crystal	symmetry	system	theory	remark	result
Cu2CeB2	Fddd, orthorhombic	B diffusion via vacancies, path: the easiest	ML-r2SCAN on a learned potential's paths	-	activation energy for migration 2.04 eV
SnBa6Te3I2	C2/m, monoclinic	-	ML-r2SCAN+rVV10	-	predicted bandgap 0.43 eV
CsOTiAs	Pnma, orthorhombic	N-for-O substitution (N_O)	ML-r2SCAN+rVV10 with HSE06 band edges	further charges may be stable	trap level Et − Ev (1-/0) 0.31 eV
melt-quenched amorphous 60.6Ta2O5-31.7Lu2O3-7.7SiO2 (mol%)	-	-	ML-r2SCAN+rVV10	a learned potential made the glass	energy of formation ΔEf -3.27 eV per atom